## Cs2SnTe3 [Cmce, #64]
ML-r²SCAN+rVV10 results
formation energy: -0.9 eV atom⁻¹